Task: estimate the ML-r²SCAN+U result for BaV₄Ni₂Sn₂O₁₆ in No. 4.
Answer: direction-averaged coefficient of linear thermal expansion (CLTE) at 300 K 7.0 ×10⁻⁶ K⁻¹